Estimated by a model fitted to DFT

{"formula": "P2₁/c La₂Si₂O₇(011)/R3̄m AgScO₂(0001) junction", "xc": "ML-predicted r²SCAN+rVV10", "ideal work of separation [J m-2]": 1.72}
{"formula": "P3̄m1 Nd₂O₃(0001)/R3̄ ScCl₃(0001) junction", "xc": "ML-predicted r²SCAN+rVV10", "ideal work of separation [J m-2]": 0.28}
{"formula": "Pnnm Pd₂B(010)/P6/mmm MgB₂(0001) junction", "xc": "ML-predicted r²SCAN+rVV10", "ideal work of separation [J m-2]": 2.53}
{"formula": "Fm3̄m Ac(111)/P4/mmm PdHg(111) junction", "xc": "ML-predicted r²SCAN+rVV10", "ideal work of separation [J m-2]": 2.88}
{"formula": "Pm-3m ScPt3(111) on P63/mmc V2AlC(0001)", "xc": "ML-predicted r²SCAN+rVV10", "ideal work of separation [J m-2]": 5.48}
{"formula": "CuZn(110) bonded to Mo₂C(101)", "xc": "ML-predicted r²SCAN+rVV10", "remark": "this method has passed no lab check, and failed one on pairs that react", "ideal work of separation [J m-2]": 3}
{"formula": "RuAl(110) bonded to Pt-terminated PtCoO₂(0001)", "xc": "ML-predicted r²SCAN+rVV10", "remark": "this method has passed no lab check, and failed one on pairs that react", "ideal work of separation [J m-2]": 5.67}
{"formula": "P6₃/mcm Nb₅N₆(0001)/Pnma GdGaO₃(110) junction", "xc": "ML-predicted r²SCAN+rVV10", "remark": "this method failed a lab check: work of separation", "ideal work of separation [J m-2]": 2.81}
{"formula": "I4/mcm Mo₂B(211)/Pm3̄m Ti₃AlC(100) junction", "xc": "ML-predicted r²SCAN+rVV10", "ideal work of separation [J m-2]": 4.55}
{"formula": "Im3̄m Cs(100)/Pm3̄m YAg(111) junction", "xc": "ML-predicted r²SCAN+rVV10", "ideal work of separation [J m-2]": 0.82}
{"formula": "Pm3̄n Nb₃Sn(100)/R3̄ SbI₃(0001) junction", "xc": "ML-predicted r²SCAN+rVV10", "remark": "this method failed a lab check: work of separation", "ideal work of separation [J m-2]": 1.51}
{"formula": "R-3m Sr3V2O8(0001) on P42/mnm ZnF2(101)", "xc": "ML-predicted r²SCAN+rVV10", "ideal work of separation [J m-2]": 0.71}
{"formula": "C2/m MgV₂O₆(001)/Pnna BiTaO₄(110) junction", "xc": "ML-predicted r²SCAN+rVV10", "ideal work of separation [J m-2]": 1.58}
{"formula": "P6₃/mmc Tc(101̄1)/P6₃/mmc Co(101̄0) junction", "xc": "ML-predicted r²SCAN+rVV10", "ideal work of separation [J m-2]": 4.99}
{"formula": "Fm-3m Pb(111) on R-3m B6O(0001)", "xc": "ML-predicted r²SCAN+rVV10", "remark": "this method failed a lab check: work of separation", "ideal work of separation [J m-2]": 1.98}
{"formula": "C2/m TaSb₂(001)/Pnma SrCaSi(100) junction", "xc": "ML-predicted r²SCAN+rVV10", "remark": "this method failed a lab check: work of separation", "ideal work of separation [J m-2]": 1.78}